Q: What does ML-r2SCAN+rVV10 with HSE06 band edges give for P4/nmm WO3(001) on P-4m2 Si3Ge(112) [diamond structure (110)]?
A: The valence-band offset (WO3 minus Si3Ge) is -2.20 eV.

Q: What does ML-r2SCAN+rVV10 with HSE06 band edges give for PbS(111) (Fm-3m)/Al2O3(01-12) (R-3c)?
A: The valence-band offset (PbS minus Al2O3) is 3.69 eV.

Q: What does ML-r2SCAN+rVV10 with HSE06 band edges give for SiS2(100) (Ibam)/PbBr2(001) (Pnma)?
A: The valence-band offset (SiS2 minus PbBr2) is -0.14 eV.

Task: estimate the ML-r2SCAN+rVV10 with HSE06 band edges result for R-3m CdCN2(01-12) on I4/mmm Ba2ZrO4(001).
Answer: valence-band offset (CdCN2 minus Ba2ZrO4) 0.51 eV

Task: estimate the ML-r2SCAN+rVV10 with HSE06 band edges result for Rb2O(111) (Fm-3m)/BaMg2Sb2(0001) (P-3m1).
Answer: valence-band offset (Rb2O minus BaMg2Sb2) -0.38 eV

Task: estimate the ML-r2SCAN+rVV10 with HSE06 band edges result for Cmce FeSi2(110) on F-43m ZnTe(111)B, fit 2.
Answer: valence-band offset (FeSi2 minus ZnTe) 0.41 eV

Q: What does ML-r2SCAN+rVV10 with HSE06 band edges give for TeO2(101) (P41212)/CuGaS2(110) (I-42d)?
A: The valence-band offset (TeO2 minus CuGaS2) is -1.95 eV.

Task: estimate the ML-r2SCAN+rVV10 with HSE06 band edges result for SrHfO3(001) (Pnma)/BaSnO3(110) (Pm-3m), fit 2.
Answer: valence-band offset (SrHfO3 minus BaSnO3) 0.14 eV

Q: What does ML-r2SCAN+rVV10 with HSE06 band edges give for LiTa3O8(110) (C2/c)/Ta3N5(001) (Cmcm)?
A: The valence-band offset (LiTa3O8 minus Ta3N5) is -2.69 eV.

Q: What does ML-r2SCAN+rVV10 with HSE06 band edges give for CdF2(111) (Fm-3m)/Ca2PI(0001) (R-3m)?
A: The valence-band offset (CdF2 minus Ca2PI) is -4.12 eV.

Task: estimate the ML-r2SCAN+rVV10 with HSE06 band edges result for LiAlSi(100) (F-43m)/MgF2(110) (P42/mnm).
Answer: valence-band offset (LiAlSi minus MgF2) 7.04 eV

Task: estimate the ML-r2SCAN+rVV10 with HSE06 band edges result for CaO(100) (Fm-3m)/CdO(100) (Fm-3m).
Answer: valence-band offset (CaO minus CdO) -0.21 eV

Task: estimate the ML-r2SCAN+rVV10 with HSE06 band edges result for KDyS2(10-14) (R-3m)/NaBr(100) (Fm-3m) (remark: 4f levels left out).
Answer: valence-band offset (KDyS2 minus NaBr) 1.49 eV

Task: estimate the ML-r2SCAN+rVV10 with HSE06 band edges result for ZnS(100) (F-43m)/BaTiF6(01-12) (R-3m).
Answer: valence-band offset (ZnS minus BaTiF6) 4.82 eV

Q: What does ML-r2SCAN+rVV10 with HSE06 band edges give for MoSe2(0001) (P63/mmc)/BaTe3(100) (P-421m)?
A: The valence-band offset (MoSe2 minus BaTe3) is 0.34 eV.

Task: estimate the ML-r2SCAN+rVV10 with HSE06 band edges result for R-3m RbNdS2(0001) on R3m InSe(0001), fit 2 (remark: 4f levels left out).
Answer: valence-band offset (RbNdS2 minus InSe) 1.18 eV

Q: What does ML-r2SCAN+rVV10 with HSE06 band edges give for CaI2(0001) (P-3m1)/SrTe(100) (Fm-3m)?
A: The valence-band offset (CaI2 minus SrTe) is -2.45 eV.

Q: What does ML-r2SCAN+rVV10 with HSE06 band edges give for PbS(100) (Fm-3m)/SrH2(001) (Pnma)?
A: The valence-band offset (PbS minus SrH2) is 1.86 eV.

Task: estimate the ML-r2SCAN+rVV10 with HSE06 band edges result for TiS2(0001) (P-3m1)/ThS2(001) (Pnma), fit 2.
Answer: valence-band offset (TiS2 minus ThS2) -0.18 eV

Q: What does ML-r2SCAN+rVV10 with HSE06 band edges give for Pnnm FeP2(101) on P-3m1 CaCd2Sb2(10-11)?
A: The valence-band offset (FeP2 minus CaCd2Sb2) is -0.76 eV.

Q: What does ML-r2SCAN+rVV10 with HSE06 band edges give for Pnnm In4Te3(100) on R-3m Bi2Se3(0001)?
A: The valence-band offset (In4Te3 minus Bi2Se3) is 1.02 eV.

Task: estimate the ML-r2SCAN+rVV10 with HSE06 band edges result for Ca2Ta2O7(110) (Fd-3m)/K2Se(110) (Fm-3m), fit 2.
Answer: valence-band offset (Ca2Ta2O7 minus K2Se) -1.01 eV

Q: What does ML-r2SCAN+rVV10 with HSE06 band edges give for Ia-3 Mg3P2(110) on P4/nmm LaOCl(001)?
A: The valence-band offset (Mg3P2 minus LaOCl) is 2.91 eV.

Task: estimate the ML-r2SCAN+rVV10 with HSE06 band edges result for SmSF(001) (P4/nmm)/NaInSe2(11-20) (R-3m), fit 2 (remark: 4f levels left out).
Answer: valence-band offset (SmSF minus NaInSe2) -0.73 eV

Q: What does ML-r2SCAN+rVV10 with HSE06 band edges give for SrCaGe(101) (Pnma)/ZrS3(001) (P21/m)?
A: The valence-band offset (SrCaGe minus ZrS3) is 1.30 eV.

Q: What does ML-r2SCAN+rVV10 with HSE06 band edges give for P4/nmm LaOF(001) on R3c Ag3AsSe3(11-20)?
A: The valence-band offset (LaOF minus Ag3AsSe3) is -2.00 eV.

Task: estimate the ML-r2SCAN+rVV10 with HSE06 band edges result for ZnS(111)A (F-43m)/LaP(100) (Fm-3m).
Answer: valence-band offset (ZnS minus LaP) -1.32 eV

Q: What does ML-r2SCAN+rVV10 with HSE06 band edges give for CuInSe2(110) (I-42d)/RbHoO2(10-11) (R-3m), fit 4 (remark: 4f levels left out)?
A: The valence-band offset (CuInSe2 minus RbHoO2) is 1.49 eV.

Task: estimate the ML-r2SCAN+rVV10 with HSE06 band edges result for CuBSe2(103) (I-42d)/CdTe(110) (F-43m).
Answer: valence-band offset (CuBSe2 minus CdTe) 0.24 eV

Q: What does ML-r2SCAN+rVV10 with HSE06 band edges give for ZrO2(100) (P42/nmc)/BaSe3(001) (P-421m)?
A: The valence-band offset (ZrO2 minus BaSe3) is -1.31 eV.

Q: What does ML-r2SCAN+rVV10 with HSE06 band edges give for PbF4(001) (I4/mmm)/Si3Ge(210) (P-4m2) [diamond structure (310)]?
A: The valence-band offset (PbF4 minus Si3Ge) is -3.43 eV.

Task: estimate the ML-r2SCAN+rVV10 with HSE06 band edges result for SiGe(110) (F-43m)/Ca3WO6(10-1) (P21/c).
Answer: valence-band offset (SiGe minus Ca3WO6) 4.05 eV